Estimates from a network trained on simulations for materials that may not exist (not simulated directly).

Y2NpAl2W2O14 in P-1 by ML-r²SCAN => ion-clamped dielectric constant 4.79
PbTiO3 in Cc, Mg on Ti's site, in the growth that favours it most by ML-r2SCAN with HSE06 band edges (remark: further charges may be stable) => formation energy ΔE_f with the Fermi level at the center of the bandgap -0.08 eV
Sr2Ir3O9 in I23, No. 197, (110) face by ML-r²SCAN => surface energy γ 1.18 J m-2
cubic GeTe(111)/trigonal InSiTe3(0001) interface by ML-r2SCAN+rVV10 (remark: this method failed a lab check) => work of separation per unit area 0.34 J m-2
a-Ge0.05Si0.07Te0.25S0.63 by ML-r2SCAN+rVV10 (remark: a learned potential made the glass) => density 3.26 g/cm³
Ba2RhSbN in P4/mmm, No. 123, (211) face by ML-r2SCAN+rVV10 => vacuum work function 2.63 eV
CsH in Fm-3m, (100) surface, from the bulk band edges by ML-HSE06 => E_vac − E_VBM 3.72 eV
a-Al2O3–GaPb interface, with 2 interfacial O atoms per nm² by ML-r²SCAN (remark: a learned potential made the glass) => rigid work of separation 1.32 J m-2